Approximate values: calculated results with some random noise added.

With approximate r2SCAN+rVV10 with HSE06 band edges, the electron barrier for ML SnSe2 supported on PdTe2 (remark: this method failed a lab check: a barrier's change between two contacts, against spectra) is 0.40 eV.
According to approximate r²SCAN, the free energy of segregation to grain boundaries for Ag alloyed with S (T = 500 K) equals -0.42 eV.
We report the approximate HSE06 shift of the band offsets (In0.5Al0.5As less InP) for a substitutional Fe impurity (Al or In site) at the In0.5Al0.5As/InP(001) interface (1.43×10¹⁴ per cm²) as about 0.0 eV.
[approximate r2SCAN+rVV10] The work of separation for orthorhombic CuTe(001) on top of orthorhombic GeS(100) (remark: this method failed a lab check: work of separation) is 0.21 J/m².
For the binding energy (positive if they attract) (Be_Ga(-1) + Ca_Ga(0) → Be_Ga–Ca_Ga(-1)) of Be on Ga's site next to Ca on Ga's site in wurtzite GaN (P63mc), approximate r²SCAN yields 0.33 eV.
We report the approximate PBE0 transition level above valence band (-1/-2) for the zirconium–yttrium complex (Zr_Al–Y_Al) in α-alumina (remark: some electrons of Y_Al–Zr_Al(-2) may be the host's own) as about 8.45 eV.
Based on approximate r2SCAN+rVV10, the work of separation for Pnma LaYO3(100) on R3m GeTe(11-20) is estimated at about 0.80 J/m².
When the In0.5Ga0.5As/InP(001) interface is treated with approximate HSE06, the valence band offset (In0.5Ga0.5As less InP) is 0.54 eV.
Applied to Zn on Al's site next to interstitial H in wurtzite AlN (P63mc), approximate PBE0 gives the binding energy (positive if they attract) (Zn_Al(0) + H_i(+1) → Zn_Al–H_i(+1)) as about 0.62 eV.
According to approximate r²SCAN, the lowest energy found relative to the nearest pair (charge -2, 4.49 Å apart) for the yttrium–nitrogen complex (Y_Hf–N_O) in baddeleyite-type hafnium oxide equals about -0.11 eV.
With approximate r²SCAN, the upper bound on the migration barrier (in all three dimensions) for C migration by the vacancy mechanism in Si3N4 (P63/m, β-phase, on N's site, paired with a vacancy of N, charge 0) (remark: In r2SCAN a form with the empty site further from the guest, or the host further rearranged, lies up to 0.4 eV below the lowest compact form; The program warned of excitonic_instability at the lowest form or on the highest hop, so an electronic state may not be the lowest; At the highest saddle the closed shell isn't the lowest electronic state) is 5.70 eV.
For reference, the approximate r²SCAN lowest energy found relative to the nearest pair (charge 0, 4.24 Å apart) for the niobium–nitrogen complex (Nb_Hf–N_O) in monoclinic hafnium oxide (P2_1/c) is 0.48 eV.
The approximate HSE06 number for the transition level below conduction band (+1/0) of the vacancy–nitrogen complex (V_O–N_O) in hafnium oxide (Pca2_1) (remark: a level of N_O–v_O may be missing) is 2.27 eV.
